## rhombohedral Sc<sub>2</sub>Mn<sub>4</sub>VSn<sub>2</sub>O<sub>17</sub> in R-3
ML-r²SCAN+U results
elastic stiffness constant C<sub>11</sub>: 334 GPa

## monoclinic La<sub>6</sub>Ru<sub>2</sub>Al in C2/m
ML-r²SCAN results
elastic stiffness constant C<sub>11</sub>: 63 GPa

## hexagonal Ti<sub>2</sub>CrB<sub>6</sub> in P6/mmm
ML-r²SCAN results
elastic stiffness constant C<sub>11</sub>: 630 GPa

## monoclinic Li<sub>2</sub>SeS<sub>3</sub> in P2<sub>1</sub>/c
ML-r²SCAN results
elastic stiffness constant C<sub>11</sub>: 54 GPa

## triclinic CaSc<sub>2</sub>PbC<sub>2</sub>O<sub>10</sub> in P-1
ML-r²SCAN results
elastic stiffness constant C<sub>11</sub>: 184 GPa

## orthorhombic C<sub>2</sub>H<sub>5</sub>Li<sub>2</sub>NO<sub>6</sub>Te in Pna2<sub>1</sub>
ML-r²SCAN+rVV10 results
elastic stiffness constant C<sub>11</sub>: 50 GPa

## triclinic Mn<sub>5</sub>Ga<sub>2</sub>Sn in P-1
ML-r²SCAN results
elastic stiffness constant C<sub>11</sub>: 151 GPa

## Sr2Ni4GeP3 in P4mm
ML-r²SCAN results
elastic stiffness constant C<sub>11</sub>: 178 GPa

## orthorhombic LaAlSn<sub>4</sub>S<sub>5</sub>O<sub>2</sub> in Imm2
ML-r²SCAN results
elastic stiffness constant C<sub>11</sub>: 83 GPa

## Hf5CuBi3 in P63/mcm
ML-r²SCAN results
elastic stiffness constant C<sub>11</sub>: 207 GPa

## tetragonal NbMn<sub>4</sub>Ag<sub>4</sub>P<sub>4</sub> in I4/m
ML-r²SCAN results
elastic stiffness constant C<sub>11</sub>: 144 GPa

## cubic Nb<sub>4</sub>Pd<sub>5</sub> in F-43m
ML-r²SCAN results
elastic stiffness constant C<sub>11</sub>: 274 GPa

## Y4Zr3O12 in P1
ML-r²SCAN results
elastic stiffness constant C<sub>11</sub>: 302 GPa

## orthorhombic Dy<sub>2</sub>Co<sub>2</sub>Mn in Immm
ML-r²SCAN results
elastic stiffness constant C<sub>11</sub>: 134 GPa

## rhombohedral Cs<sub>8</sub>Mn<sub>3</sub>GeSe<sub>8</sub>O<sub>24</sub> in R-3
ML-r²SCAN results
elastic stiffness constant C<sub>11</sub>: 51 GPa

## tetragonal Al<sub>6</sub>BaSe<sub>2</sub> in I4mm
ML-r²SCAN results
elastic stiffness constant C<sub>11</sub>: 93 GPa

## tetragonal Ti<sub>12</sub>Co<sub>12</sub>Si<sub>4</sub>Ni<sub>7</sub>Ag in I4/mmm
ML-r²SCAN results
elastic stiffness constant C<sub>11</sub>: 313 GPa

## orthorhombic Sc<sub>3</sub>Au<sub>4</sub>Al in Cmcm
ML-r²SCAN results
elastic stiffness constant C<sub>11</sub>: 160 GPa

## orthorhombic AgGe<sub>3</sub> in Cmcm
ML-r²SCAN results
elastic stiffness constant C<sub>11</sub>: 112 GPa

## orthorhombic Mg<sub>5</sub>TiAu<sub>6</sub> in Cmmm
ML-r²SCAN results
elastic stiffness constant C<sub>11</sub>: 152 GPa

## orthorhombic Ba<sub>2</sub>ZnAl<sub>2</sub> in Immm
ML-r²SCAN results
elastic stiffness constant C<sub>11</sub>: 64 GPa

## Ta3NbAl6Ir2 in P-6m2
ML-r²SCAN results
elastic stiffness constant C<sub>11</sub>: 296 GPa

## trigonal La<sub>7</sub>Mn<sub>8</sub>BTe<sub>8</sub>O<sub>48</sub> in P312
ML-r²SCAN+U results
elastic stiffness constant C<sub>11</sub>: 232 GPa

## orthorhombic BaCaZnBi<sub>2</sub> in Cmc2<sub>1</sub>
ML-r²SCAN+rVV10 results
elastic stiffness constant C<sub>11</sub>: 79 GPa